# Neural-network predictions for known or invented materials

When HfW4C5 in R-3m is calculated with ML-r2SCAN, the cohesive energy per atom is 7.85 eV per atom.
When Ba14Fe29Sn7PdPt8 in P-6 is calculated with ML-r2SCAN, the cohesive energy per atom is 4.18 eV per atom.
When BaLaAcZrO6 in R3 is calculated with ML-r2SCAN, the cohesive energy per atom is 6.83 eV per atom.
We ran ML-r2SCAN on Sn2ZrS in R3m and found that its cohesive energy per atom is 4.48 eV per atom.